Estimated by a model fitted to DFT

- PtAs$_2$(110) with a NiSi(001) overlayer: ML-r2SCAN+rVV10 (remark: this method failed a lab check: work of separation) work of separation 2.5 J/m²
- ScNbO$_4$(110) with a CsAu(110) overlayer: ML-r2SCAN+rVV10 work of separation 0.5 J/m²
- Hf$_3$Ge$_2$(100) with a Pd$_{20}$Te$_7$(11$\bar{2}$0) overlayer: ML-r2SCAN+rVV10 work of separation 3.8 J/m²
- MgSe$_2$(100) with a NdSF(001) overlayer: ML-r2SCAN+rVV10 work of separation 0.6 J/m²